{"formula": "VZrPtCd", "sg": "F-43m", "xc": "ML-r²SCAN", "Poisson's ratio (μ)": 0.312}
{"formula": "NbAlTi6", "sg": "P4/mmm, No. 123", "xc": "ML-r²SCAN", "Poisson's ratio (μ)": 0.334}
{"formula": "Mo2Ga3Al7", "sg": "P321, No. 150", "xc": "ML-r²SCAN", "Poisson's ratio (μ)": 0.202}
{"formula": "GaAsTe2", "sg": "R-3m, No. 166", "xc": "ML-r2SCAN+rVV10", "Poisson's ratio (μ)": 0.225}
{"formula": "Cu4AuGe5", "sg": "P4/mmm, No. 123", "xc": "ML-r²SCAN", "Poisson's ratio (μ)": 0.417}
{"formula": "Sr3La3BiCl2O12", "sg": "P-1, No. 2", "xc": "ML-r²SCAN", "Poisson's ratio (μ)": 0.304}
{"formula": "Ba3YTi2O9", "sg": "P-3m1", "xc": "ML-r²SCAN", "Poisson's ratio (μ)": 0.263}
{"formula": "Mg2NiSi3", "sg": "Fmmm, No. 69", "xc": "ML-r²SCAN", "Poisson's ratio (μ)": 0.304}